In2SnTeTl (P4/mmm) by ML-HSE06 -> estimated band gap 0.00 eV
FH6Mn2 (Fd-3m) by ML-HSE06 -> estimated band gap 0.00 eV
Al2MgO6Pt (Ibam) by ML-HSE06+D3 -> estimated band gap 3.72 eV
CrLa2S6Sc (P2_1/c) by ML-HSE06 -> estimated band gap 2.12 eV